Machine-learning estimates for known or invented materials (not calculations):

an ML model of a dielectric-dependent hybrid+SOC run on Pb0.5Ba0.5HfO3/CaSnO3 interface on BaSn0.5Ge0.5O3(001) (remark: this method failed a lab check) finished: valence band offset (Ba0.5Pb0.5HfO3 relative to CaSnO3) = 1.2 eV
ML-r²SCAN, quasi-harmonic to first order run on HgScGaO4 (R3m) finished: direction-averaged linear expansion coefficient α_L(300 K) computed with the r2SCAN functional = 6 10⁻⁶/K
ML-r2SCAN run on Tc2GaAlSi2 (P4mm) finished: static dielectric constant κ = 45
ML-r2SCAN run on SrMg(SO4)2 (R-3) finished: static dielectric constant κ = 9
ML-r²SCAN+rVV10 run on M-LiTa3O8(110) grown on tetragonal CuAlSe2(101) (remark: this method failed a lab check) finished: interface separation energy = 0.8 J/m^2
ML-r²SCAN+rVV10 run on ScYS3 (Cmcm) finished: shear modulus G = 44 GPa
ML-r²SCAN+rVV10 run on non-crystalline Na2O-SiO2 (42.5 mol% SiO2, balance Na2O) (remark: a learned potential made the glass) finished: tensile modulus = 47 GPa
ML-r2SCAN run on BeTe(110) contacted by Pt3Ga finished: interfacial energy γ = 0.6 J/m^2
ML-HSE06 run on ScBr2F (Immm), (114) surface, from the bulk band edges finished: VBM depth below vacuum = 8.1 eV
ML-r²SCAN+rVV10 run on PbYO2Br (Cmcm) finished: formation energy from the elements = -2.6 eV atom⁻¹
ML-r²SCAN+rVV10 run on amorphous B74Ni26 oxide (remark: a learned potential made the glass) finished: formation energy E_f = -2.3 eV atom⁻¹
ML-r2SCAN run on Sr2Rh7Cu6 (P31m) finished: shear modulus G = 51 GPa
ML-r²SCAN+rVV10 run on La2Mn3Be6CO12 (Cm) finished: predicted bandgap = 1.1 eV
ML-r²SCAN+rVV10 run on CsCaInBr6 (P-1) finished: CBM effective mass = 1.0 m₀
ML-r2SCAN run on Ga3Mo (Fm-3m) (remark: without LO-TO splitting) finished: top zone-centre optical mode = 227 cm⁻¹
ML-r²SCAN+rVV10 run on KLiMg2Sb2 (P4mm) finished: hole mass = 0.6 m₀
ML-r²SCAN+U run on BaZn2F6 (P-31m) (remark: without LO-TO splitting) finished: top zone-centre optical mode = 441 cm⁻¹
ML-r²SCAN+rVV10 run on BaCdSiTe4 (I222) finished: isotropic average of the lattice thermal conductivity tensor at 300 K without isotopic disorder (phonon Boltzmann equation, r2SCAN meta-GGA) = 0.9 W/(m·K)
an ML model of a dielectric-dependent hybrid+SOC run on BaSn0.5Hf0.5O3/Sr0.5Pb0.5Hf0.5Ti0.5O3 interface on LaInO3(001) (remark: this method failed a lab check) finished: valence band offset (BaHf0.5Sn0.5O3 relative to Sr0.5Pb0.5Hf0.5Ti0.5O3) = -1.3 eV
ML-r²SCAN with HSE06 band edges run on Cu2SiS3 (Cmc21), antisite S on the Si sublattice, at the allowed chemical potentials that minimize its formation energy (remark: further charges may be stable) finished: defect formation energy E^f for a mid-gap Fermi level = 3.7 eV
ML-r²SCAN+rVV10 run on YBi4S7 (Cm) finished: shear modulus G = 15 GPa
ML-r²SCAN with HSE06 band edges run on chalcopyrite CuBS2, Cl atom occupying a S lattice site, at the allowed chemical potentials that minimize its formation energy (remark: further charges may be stable) finished: defect formation energy E^f for a mid-gap Fermi level = 2.1 eV
ML-r²SCAN+rVV10 run on C14H12Cl2P2O (P-1) finished: hole mass = 10 m₀
ML-r2SCAN run on Ca8Mg6Zr2TaAl3 (R3m) finished: formation energy from the elements = -0.1 eV atom⁻¹